Surrogate-model predictions

* YSe (100)/Ta$_2$C (0001): estimated r2SCAN+rVV10 work of separation (WoS) 2.05 J/m²
* Ti$_2$InN (0001)/Y$_5$Si$_3$ (0001): estimated r2SCAN+rVV10 work of separation (WoS) 3.13 J/m²
* Nb(110) on HfGeO4(112) (scheelite structure): estimated r2SCAN+rVV10 (remark: this method failed a lab check: a work of adhesion's change between two substrates) interfacial cleavage energy 3.09 J/m²
* I4/mmm Gd2BiO2(101) on Fd-3m HfW2(110): estimated r2SCAN+rVV10 work of separation (WoS) 2.98 J/m²
* F-43m CdTe(110) on Immm Na2PtO2(001): estimated r2SCAN+rVV10 work of separation (WoS) 0.47 J/m²
* Cmcm CrB(111) on Fm-3m VH2(111): estimated r2SCAN+rVV10 work of separation (WoS) 3.41 J/m²
* P21/c As2S3(010) on P4/mmm K2PdCl4(201): estimated r2SCAN+rVV10 work of separation (WoS) 0.19 J/m²
* F-43m CuCl(110) on Cmcm Ta3N5(001): estimated r2SCAN+rVV10 work of separation (WoS) 1.32 J/m²
* RbO (011)/AlGaN$_2$ (100) [wurtzite (11-20)]: estimated r2SCAN+rVV10 work of separation (WoS) 0.5 J/m²
* ZrMo$_2$ (100)/KPrO$_2$ (10$\bar{1}$4): estimated r2SCAN+rVV10 (remark: this method failed a lab check: work of separation) work of separation (WoS) 1.33 J/m²
* Ag (111)/LaNi$_2$ (111): estimated r2SCAN+rVV10 work of separation (WoS) 2.12 J/m²
* CoSi (100)/HfS$_2$ (0001): estimated r2SCAN+rVV10 (remark: this method failed a lab check: work of separation) work of separation (WoS) 0.85 J/m²
* Pnma SnS(100) on P42/mnm MgH2(101): estimated r2SCAN+rVV10 work of separation (WoS) 0.31 J/m²
* Ir$_3$Ge$_7$ (100)/δ-NbN (100): estimated r2SCAN+rVV10 work of separation (WoS) 1.83 J/m²
* HfB$_2$ (10$\bar{1}$1)/NbAu$_2$ (10$\bar{1}$1): estimated r2SCAN+rVV10 work of separation (WoS) 3.3 J/m²
* CuAl (10$\bar{1}$)/NbIr (110): estimated r2SCAN+rVV10 work of separation (WoS) 4.22 J/m²
* LiPd (10$\bar{1}$0)/RbCaF$_3$ (100): estimated r2SCAN+rVV10 (remark: this method failed a lab check: work of separation) work of separation (WoS) 0.81 J/m²
* Zr$_3$Te (110)/NbRh$_3$ (100): estimated r2SCAN+rVV10 work of separation (WoS) 5.16 J/m²
* Nb$_5$B$_6$ (010)/YPO$_4$ (100): estimated r2SCAN+rVV10 (remark: this method failed a lab check: work of separation) work of separation (WoS) 1.4 J/m²
* Sr (10$\bar{1}$1)/MgBr$_2$ (0001): estimated r2SCAN+rVV10 (remark: this method failed a lab check: work of separation) work of separation (WoS) 0.29 J/m²
* P63/mmc Mg(10-10) on Fm-3m RbF(100): estimated r2SCAN+rVV10 (remark: this method failed a lab check: work of separation) work of separation (WoS) 0.4 J/m²
* Cu$_2$SnTe$_3$ (010)/CdSnAs$_2$ (101): estimated r2SCAN+rVV10 (remark: this method failed a lab check: work of separation) work of separation (WoS) 0.54 J/m²
* Ni (111)/RbHoS$_2$ (10$\bar{1}$1): estimated r2SCAN+rVV10 (remark: this method failed a lab check: work of separation) work of separation (WoS) 1.06 J/m²
* Pm-3m LuPd(111) on P-3m1 PtTe2(0001): estimated r2SCAN+rVV10 work of separation (WoS) 1.8 J/m²
* VNi$_3$ (001)/YNi$_2$ (110): estimated r2SCAN+rVV10 work of separation (WoS) 4.24 J/m²
* NbAs$_2$ (20$\bar{1}$)/HfS$_2$ (0001): estimated r2SCAN+rVV10 (remark: this method failed a lab check: work of separation) work of separation (WoS) 0.38 J/m²
* TiTe$_2$ (0001)/CoGa$_3$ (100): estimated r2SCAN+rVV10 work of separation (WoS) 0.82 J/m²
* fcc Co (111)/Pt$_3$Ge$_2$ (001): estimated r2SCAN+rVV10 work of separation (WoS) 2.68 J/m²
* RbAu (100)/AgCl (100): estimated r2SCAN+rVV10 work of separation (WoS) 0.72 J/m²
* V$_3$Ge (111)/Ta$_3$B$_2$ (110): estimated r2SCAN+rVV10 work of separation (WoS) 5.18 J/m²
* Pm-3m LaSn3(111) on P42/mnm MoO2(001): estimated r2SCAN+rVV10 work of separation (WoS) 1.42 J/m²
* Al (100)/Ni$_5$Ge$_3$ (110): estimated r2SCAN+rVV10 work of separation (WoS) 2.83 J/m²